Surrogate-model predictions

[estimated HSE06 hybrid DFT] cubic aluminium arsenide, antimony atom occupying an aluminum lattice site paired with a carbon atom occupying an aluminum lattice site: pairing energy for neutral pair from neutral constituents (> 0 is attractive) = 0.72 eV
[ML-estimated HSE06 hybrid DFT] corundum (aluminum(III) oxide), oxygen self-interstitial paired with a boron atom occupying an aluminum lattice site: pairing energy for neutral pair from neutral constituents (> 0 is attractive) = 0.95 eV
[estimated HSE06 hybrid DFT] diamond cubic Si (Fd-3m), Bi on Si's site next to interstitial Mn: pairing energy for neutral pair from neutral constituents (> 0 is attractive) = 0.44 eV
[ML-estimated HSE06 hybrid DFT] zinc-blende GaP (F-43m), Ca on Ga's site next to interstitial Cr: pairing energy for neutral pair from neutral constituents (> 0 is attractive) = 2.07 eV